Estimated by a model fitted to DFT

- monoclinic HfO2 (space group P21/c), Ba on Hf's site next to interstitial O: estimated HSE06 defect-pair binding energy for Ba_Hf(-2) + O_i(0) → Ba_Hf–O_i(-2) 0.97 eV
- α-quartz SiO2, Si vacancy paired with interstitial Cu: ML-estimated HSE06 binding energy (positive if they attract) (v_Si(-1) + Cu_i(+1) → v_Si–Cu_i(0)) 4.48 eV
- wurtzite GaN, Co at an interstitial site paired with Be at an interstitial site at nearest-neighbour distance: surrogate HSE06 neutral complex dissociation energy 0.05 eV
- bixbyite In2O3, Re in place of one In atom beside C replacing an In atom: ML-estimated HSE06 stabilization energy of the pair in C_In(+1) + Re_In(+3) → C_In–Re_In(+4) 0.26 eV
- 4H-SiC, Zn occupying one Si site directly beside Cl substituting for C: ML-estimated HSE06 charge-neutral pair binding energy 6.41 eV
- θ-Al2O3, extra Na atom between lattice sites and As substituting for O side by side: estimated HSE06 binding energy in the neutral charge state 4.2 eV
- silicon, Cl atom at an interstitial site beside Ag in place of one Si atom: estimated HSE06 pair binding energy (Ag_Si(0) + Cl_i(+1) → Ag_Si–Cl_i(+1)) 0.87 eV
- wurtzite AlN (space group P63mc), In at a site normally held by Al and Br at a site normally held by N on neighbouring sites: surrogate HSE06 equilibrium binding energy at the valence band's top -0.01 eV
- InGaZnO4 (space group P2/m), Zn atom occupying a Ga site paired with the Zn vacancy, an ordered alloy: surrogate HSE06 binding energy with the Fermi level at mid-gap -0.27 eV
- anatase TiO2, Mo substituting for Ti beside Ga on the Ti site: surrogate HSE06 binding energy (positive if they attract) (Fermi level at the host's own trapped hole's level) 0.04 eV
- quartz-type GeO2, complex of a H atom at an interstitial site and a H interstitial: ML-estimated HSE06 binding energy with the Fermi level at the host's own trapped hole's level -0.67 eV
- germanium, Na_i defect immediately neighbouring Sb on the Ge sublattice: ML-estimated HSE06 reaction energy gain for Sb_Ge(+1) + Na_i(+1) + 2 e⁻ → Sb_Ge–Na_i(0) -0.03 eV